1. (012)-oriented TePt$_3$Ti$_4$ surface (P2$_1$/m, no. 11): ML-RPBE RPBE-calculated sulfur adsorption energy ΔE_S* -2.3 eV
2. NaSr$_4$Sc$_2$B$_8$O$_{18}$ICl$_2$ (P4$_2$nm, no. 102): ML-r²SCAN ε$_s$ 9
3. SiTeSe (P$\bar{4}$3m, no. 215): ML-r²SCAN average electron effective mass 0.4 m₀
4. BeN₄Ti₂Zn (Cmcm): ML-r²SCAN (remark: without LO-TO splitting) top zone-centre optical mode 852 cm-1
5. Pnma BaCl$_2$ (100)/Pm$\bar{3}$m TlCl (110) interface: ML-r2SCAN+rVV10 with HSE06 band edges valence-band offset (film minus the substrate) -1.6 eV
6. single-layer GaTe in contact with Zr (0001): ML-r2SCAN+rVV10 unrelaxed work of adhesion 2.2 J/m²
7. amorphous SiO$_2$/HfO$_2$ with a dipole layer of Gd oxide (3.6×10¹⁴ cations/cm²): ML-r²SCAN (remark: a learned potential made the glass; this method failed a lab check; the HfO2 is largely crystalline) V$_{th}$ shift -0.45 V
8. CsK$_3$Sc$_4$S$_8$ (R$\bar{3}$m, no. 166): ML-r2SCAN+rVV10 hole mass 0.8 m₀